# A fitted model's guesses for materials that may not exist (not calculations)

With ML-r2SCAN, we obtain for the (11-20) surface of Mg2GaSi in P63/mmc an E_vac − E_F of 3.88 eV. With ML-PBEsol, we obtain for the (210) surface of NpPd3 in Pm-3m an E_vac − E_F of 3.93 eV. With ML-r2SCAN, we obtain for the (010) TaSnIr2 surface in No. 59 an E_vac − E_F of 4.58 eV. With ML-r2SCAN, we obtain for the (001) YNiIrGe2 surface in No. 119 an E_vac − E_F of 2.78 eV. Calculations on the (42-1) Gd5V2 surface in No. 15 with ML-r2SCAN yield an E_vac − E_F of 3.14 eV. With ML-r2SCAN, we obtain for the (110) TiCrRh6 surface in No. 123 an E_vac − E_F of 4.38 eV. Calculations on the (10-14) TiMnRh4Ga2 surface in No. 166 with ML-r2SCAN yield an E_vac − E_F of 4.20 eV. With ML-r2SCAN, we obtain for the (131) surface of Mg6IrAu5 in Cmmm an E_vac − E_F of 4.12 eV.